Output of a DFT surrogate for possibly hypothetical materials.

ML-DFT-r2SCAN run on LaMgSc15Ru9 (Cmme) finished: estimated energy gap = 0.0 eV
ML-r²SCAN with hybrid band edges run on GaSb–a-Sc2Si2O7 interface (remark: a learned potential made the glass; this method failed a lab check) finished: electron injection barrier = 3.0 eV